Machine-learning estimates, not calculations

{"formula": "LaGa2 (10-12) on top of Cu (110)", "xc": "surrogate r2SCAN+rVV10", "interfacial work of separation [J/m^2]": 2.5}
{"formula": "P6/mmm AlB2(0001) on Fm-3m Pb(100)", "xc": "surrogate r2SCAN+rVV10", "interfacial work of separation [J/m^2]": 1}
{"formula": "TaNi2 (001) on top of Mo2GaC (0001)", "xc": "surrogate r2SCAN+rVV10", "interfacial work of separation [J/m^2]": 5.2}
{"formula": "AgLaOS (102) on top of BaNb2O6 (021)", "xc": "surrogate r2SCAN+rVV10", "interfacial work of separation [J/m^2]": 0.7}
{"formula": "NbIr (110) on top of Hf2Ge (112)", "xc": "surrogate r2SCAN+rVV10", "interfacial work of separation [J/m^2]": 4.1}
{"formula": "Si (100) on top of GaAs (100)", "xc": "surrogate r2SCAN+rVV10", "interfacial work of separation [J/m^2]": 1.8}
{"formula": "body-centered cubic W (110) on top of RbSmSe2 (10-11)", "xc": "surrogate r2SCAN+rVV10", "remark": "this method failed a lab check: work of separation", "interfacial work of separation [J/m^2]": 1.2}
{"formula": "Mo5Si3 (100) on top of Ti9Se2 (010)", "xc": "surrogate r2SCAN+rVV10", "interfacial work of separation [J/m^2]": 3.2}
{"formula": "Cr (111) on top of Mo (110)", "xc": "surrogate r2SCAN+rVV10", "interfacial work of separation [J/m^2]": 4.4}
{"formula": "Pmmn TaNi3(001) on R-3 MgPdF6(0001)", "xc": "surrogate r2SCAN+rVV10", "remark": "this method failed a lab check: work of separation", "interfacial work of separation [J/m^2]": 3.4}
{"formula": "Tl(0001) on Na2O(110) (antifluorite structure)", "xc": "surrogate r2SCAN+rVV10", "remark": "this method failed a lab check: a work of adhesion's change between two substrates", "interfacial work of separation [J/m^2]": 0.8}
{"formula": "tetragonal MoO2 (100) on top of LaCu2 (0001)", "xc": "surrogate r2SCAN+rVV10", "interfacial work of separation [J/m^2]": 2.5}
{"formula": "Ta2Se (001) on top of Ta (110)", "xc": "surrogate r2SCAN+rVV10", "interfacial work of separation [J/m^2]": 1.9}
{"formula": "Sr3V2O8 (01-15) on top of AgAuF4 (100)", "xc": "surrogate r2SCAN+rVV10", "interfacial work of separation [J/m^2]": 0.7}
{"formula": "AgCl (100) on top of MnSe (100)", "xc": "surrogate r2SCAN+rVV10", "interfacial work of separation [J/m^2]": 1}
{"formula": "YGa2 (10-11) on top of Ru5Si3 (010)", "xc": "surrogate r2SCAN+rVV10", "interfacial work of separation [J/m^2]": 3.3}
{"formula": "KMgH3 (110) on top of ZnIn2Se4 (001)", "xc": "surrogate r2SCAN+rVV10", "interfacial work of separation [J/m^2]": 0.8}
{"formula": "Fd-3m YPt2(110) on P6/mmm LaGa2(0001)", "xc": "surrogate r2SCAN+rVV10", "interfacial work of separation [J/m^2]": 3}
{"formula": "AlTaO4 (010) on top of Ca2Si (100)", "xc": "surrogate r2SCAN+rVV10", "interfacial work of separation [J/m^2]": 1.3}
{"formula": "TaB2 (0001) on top of Al (110)", "xc": "surrogate r2SCAN+rVV10", "interfacial work of separation [J/m^2]": 3.9}
{"formula": "Pnma Nb2C(100) on I4/m Ba2CaWO6(001)", "xc": "surrogate r2SCAN+rVV10", "remark": "this method failed a lab check: work of separation", "interfacial work of separation [J/m^2]": 2.1}
{"formula": "Pm-3m YbHg(110) on Pm-3m MgAg(100)", "xc": "surrogate r2SCAN+rVV10", "interfacial work of separation [J/m^2]": 1.8}
{"formula": "Pt2Si (101) on top of PdGa (111)", "xc": "surrogate r2SCAN+rVV10", "interfacial work of separation [J/m^2]": 3.1}
{"formula": "YNiSb (110) on top of Na2Te (111)", "xc": "surrogate r2SCAN+rVV10", "interfacial work of separation [J/m^2]": 0.7}
{"formula": "V (110) on top of KErTe2 (10-14)", "xc": "surrogate r2SCAN+rVV10", "remark": "this method failed a lab check: work of separation", "interfacial work of separation [J/m^2]": 1.6}
{"formula": "V (110) on top of Pt3Si (11-1)", "xc": "surrogate r2SCAN+rVV10", "interfacial work of separation [J/m^2]": 5.3}
{"formula": "Zr5Te4 (110) on top of Rh (110)", "xc": "surrogate r2SCAN+rVV10", "interfacial work of separation [J/m^2]": 2.8}
{"formula": "R-3m CuInO2(01-12) on P212121 BeO2H2(001)", "xc": "surrogate r2SCAN+rVV10", "interfacial work of separation [J/m^2]": 0.8}
{"formula": "Immm Rb2PtS2(011) on R-3m Bi2Se3(0001)", "xc": "surrogate r2SCAN+rVV10", "interfacial work of separation [J/m^2]": 0.3}
{"formula": "V2AlC (0001) on top of ZnWO4 (110)", "xc": "surrogate r2SCAN+rVV10", "remark": "this method failed a lab check: work of separation", "interfacial work of separation [J/m^2]": 3}
{"formula": "Fm-3m Ag(100) on I4/mcm Zr2Si(001)", "xc": "surrogate r2SCAN+rVV10", "interfacial work of separation [J/m^2]": 3}
{"formula": "Fe3Si (110) on top of orthorhombic CsPbBr3 (010)", "xc": "surrogate r2SCAN+rVV10", "remark": "this method failed a lab check: work of separation", "interfacial work of separation [J/m^2]": 0.9}